Calculated results with some random noise added

YOF [R-3m], Sn migration by the interstitial mechanism, rhombohedral, charge +4
functional: approximate r²SCAN
remark: The r2SCAN search in the smaller supercell gave a path whose top lies 0.7 eV above this path's highest saddle in that same cell; In r2SCAN a form with the displaced host atom further from the guest, or the host further rearranged, lies up to 0.1 eV below the lowest compact form; In r2SCAN the search met a form with two or more host atoms on other elements' sites, 3.7 eV under the path's top; The r2SCAN search in 96 sites also met a path whose top is at only about 2.3 eV; The lowest form's or the saddle's largest moves, in the smaller cell and then in HSE06, add up to over 0.8 Å, so HSE06's value is less sure
ΔEm for migration in the (0 0 1) plane: 2.49 eV